Formula, Theory, Remark, Interface separation energy [J/m^2]
antiperovskite K3AuO(110) with an orthorhombic K2S3(100) overlayer, ML-r2SCAN+rVV10, this method failed a lab check, 0.44
"monoclinic TiO(001) with a cubic BeSe(110) overlayer, fit 4", ML-r2SCAN+rVV10, this method failed a lab check, 1.18